Output of a DFT surrogate (not calculations).

ML-r2SCAN+rVV10 gives NaTbMgSe3 [No. 63] a compression modulus of 33.0 GPa.

ML-r2SCAN+rVV10 predicts that KMnSe2 [P-1] has a compression modulus of 26.9 GPa.

ML-r2SCAN+U+rVV10 gives BiMnF5 [No. 15] a compression modulus of 64 GPa.

ML-DFT-r2SCAN predicts that La4In3FeTe [R-3] has a compression modulus of 48.5 GPa.

ML-DFT-r2SCAN gives Ru4Al13 [No. 12] a compression modulus of 144 GPa.

ML-DFT-r2SCAN gives Mg3TcH7 [No. 194] a compression modulus of 67 GPa.

ML-DFT-r2SCAN predicts that Y6Mg9NiAg2Ge4 [No. 5] has a compression modulus of 65 GPa.

ML-DFT-r2SCAN predicts that MoOsCu [Ima2] has a compression modulus of 279 GPa.